Surrogate-model predictions

compound & method & remark & result \\
\hline
Li (110) [Im-3m]/Mo$_{5}$Ge$_{3}$ (110) [I4/mcm] & ML-predicted r²SCAN+rVV10 & - & work of separation per unit area 2.27 J m⁻² \\
Pb(111) on VB(101) (CrB structure) & ML-predicted r²SCAN+rVV10 & this method has passed no lab check, and failed one on pairs that react & interface separation energy 1.87 J m⁻² \\
TaAs (103) [I4$_{1}$md]/AgYTe$_{2}$ (100) [P-42$_{1}$m] & ML-predicted r²SCAN+rVV10 & this method failed a lab check: work of separation & work of separation per unit area 0.63 J m⁻² \\
ZnO (10−10) covered by Ga (010) & ML-predicted r²SCAN+rVV10 & this method failed a lab check: a work of adhesion's change between two substrates & interface separation energy 1.52 J m⁻² \\